Estimates, from a fitted model

# ML-estimated point of fusion [K]; ML-estimated thermal conductivity [W/(cm K)]; ML-estimated bulk modulus [GPa]; ML-estimated Young's modulus E [GPa]; ML-estimated formation enthalpy [eV/atom]
AgBi(AsSe₃)₂ is 799 0.0063 36 39.0 -0.17
K₆La₂BI₃Cl₁₂ is 756 0.0055 17 19.2 -2.10
Ce26In9Fe8 is 981 0.0098 44 53 -0.35
Co2B3 is 1708 0.338 270 358 -0.25
BaMg is 909 0.164 16 24.6 -0.09
Tl₂VAgSe₄ is 873 0.00332 26 24.3 -0.45
Ce2Sb5 is 1542 0.065 60 87 -0.83
Li₅₇Ru₁₃ is 660 0.290 30 30.1 0.06